Neural-network predictions for known or invented materials:

ML-r²SCAN gives B in the Rh matrix (T = 800 K) a free energy of grain boundary segregation of -1.14 eV.